Surrogate-model predictions

* low quartz (SiO2), complex formed by substitutional tellurium on the oxygen site and a silicon vacancy (TeO–VSi): ML-predicted HSE06 (remark: shallow levels aren't counted) E(+2/+1) - E_VBM 2.22 eV
* 3C-SiC (F-43m, No. 216), complex formed by substitutional lanthanum on the silicon site and substitutional antimony on the carbon site (LaSi–SbC): surrogate HSE06 (remark: shallow levels aren't counted) E(+2/+1) - E_VBM 0.44 eV
* o-HfO2 (Pca2_1, No. 29), complex formed by substitutional boron on the hafnium site and substitutional fluorine on the oxygen site (BHf–FO): ML-HSE06 (remark: shallow levels aren't counted) E(-3/-4) - E_VBM 5.64 eV
* ordered Hf0.5Zr0.5O2 (Pc, No. 7), complex formed by substitutional cadmium on the hafnium site and substitutional zinc on the zirconium site (CdHf–ZnZr), an ordered alloy: ML-HSE06 (remark: shallow levels aren't counted) E(-3/-4) - E_VBM 1.74 eV
* theta-Al2O3 (C2/m), C on Al's site next to a vacancy of Al: surrogate HSE06 (remark: shallow levels aren't counted) E(-2/-4) - E_VBM 6.13 eV
* diamond cubic Si (Fd-3m, No. 227), complex formed by substitutional indium and substitutional palladium (InSi–PdSi): estimated HSE06 (remark: shallow levels aren't counted) E(0/-1) - E_VBM 0.76 eV
* bixbyite In2O3 (Ia-3, No. 206), complex formed by substitutional calcium on the indium site and an indium vacancy (CaIn–VIn): ML-HSE06 (remark: shallow levels aren't counted) E(0/-1) - E_VBM 1.48 eV
* baddeleyite (ZrO2), complex formed by substitutional sulfur on the oxygen site and interstitial chromium (S_O–Cr_i): ML-HSE06 (remark: shallow levels aren't counted) E(+7/+5) - E_VBM 0.89 eV